At the ML-r²SCAN level, amorphous SiO2/HfO2 with a mixed-oxide dipole layer (75% Ge, 25% Ti) (remark: a learned potential made the glass; this method failed a lab check; the HfO2 is largely crystalline) shows a ΔV_T of -0.070 V. According to ML-r²SCAN, trigonal Ag1 I1 O6 W1 (P312) (remark: without LO-TO splitting) has a top zone-centre optical mode of 797 cm^-1. At the ML-r²SCAN with HSE06 band edges level, a RhBi/6H-SiC(0001) stack (remark: this method failed a lab check) shows a Schottky barrier to the conduction band of 1.08 eV. According to ML-r²SCAN, a-Zn0.64Ga0.17In0.14Si0.05O1.205 (remark: a learned potential made the glass) has a zero-frequency dielectric constant of 12.4. At the ML-r²SCAN level, FeAu/a-Al2O3 (remark: a learned potential made the glass) shows a W_sep (unrelaxed) of 0.70 J m⁻². According to ML-r²SCAN+rVV10, a neutral gold vacancy in monoclinic As1 Au4 Ba1 Sb1 Se2 (C2/m) (Au-rich limit) has a formation energy E_f of 0.41 eV. At the ML-r²SCAN level, cubic Al14 Au18 Cu1 Hf6 (Pm-3) shows an E_form of -0.53 eV atom⁻¹. At the ML-r²SCAN level, orthorhombic Hf2 In1 Ta1 (Pmmm) shows a ħω_p of 4.16 eV. According to ML-HSE06, monoclinic K2 Ni2 Np1 S4 (C2/m) has an estimated electronic band gap of 1.08 eV. At the ML-r²SCAN with HSE06 band edges level, interstitial oxygen in argyrodite Ag8GeS6 (at the allowed chemical potentials that minimize its formation energy) (remark: further charges may be stable) shows an energy of defect formation with the Fermi level at the gap centre of 1.40 eV. At the ML-r²SCAN+rVV10 level, the (0001) surface of Tl3La3ZrS8 (R-3m) shows an E_surf of 0.22 J m⁻². At the ML-r²SCAN on a learned potential's paths level, Si_i migration in orthorhombic Co3 In3 Si12 Sr4 Ti3 (Pmmm) (path: the easiest) shows a diffusion barrier of 0.83 eV. According to ML-r²SCAN+U, monoclinic Cr1 O8 P2 Zn2 (P21/c) (remark: without LO-TO splitting) has a top zone-centre optical mode of 1172 cm^-1. According to ML-HSEsol, triclinic As2 In1 Na3 (P1) has an ε_s of 15.5. At the ML-r²SCAN level, HfZn3Ga4Rh9W (Amm2) shows a ħω_p of 3.04 eV. At the ML-r²SCAN level, the (0001) facet of trigonal Ir1 O6 Pd1 Sn1 (P312) shows an E_surf of 1.08 J m⁻². At the ML-r²SCAN with HSE06's shift level, a-Ta0.65Hf0.2Bi0.15O2.25 (remark: a learned potential made the glass; this method failed a lab check) shows an estimated E_g (Tauc) of 4.48 eV. At the ML-r²SCAN level, the (100) facet of tetragonal In1 Zr1 (P-4m2) shows an E_surf of 1.39 J m⁻². At the ML-r²SCAN with HSE06 band edges level, a VH2/Si(111) stack, with Sb segregated at the interface (remark: this method failed a lab check) shows a Schottky barrier to the conduction band of 0.21 eV. At the ML-r²SCAN+rVV10, without spin-orbit coupling, over all directions level, monoclinic Mg1 S4 Sb2 (C2/m) shows a m_e* of 0.43 m₀. At the ML-r²SCAN level, tetragonal Fe5 Ni1 Pt4 (P4/mmm) shows a B_0 of 212 GPa. At the ML-r²SCAN+U level, HgMg3O2(TeO3)2 (R-3m) shows a B_0 of 69 GPa. According to ML-r²SCAN with HSE06 band edges, a native oxygen interstitial in triclinic Al10 B12 Ba8 O41 (P-1) (remark: further charges may be stable) has a (0/−1) defect level above the top of the valence band of 2.59 eV. At the ML-r²SCAN level, tetragonal Ba3 In1 Sr12 (P4/mmm) shows a B_0 of 12.0 GPa.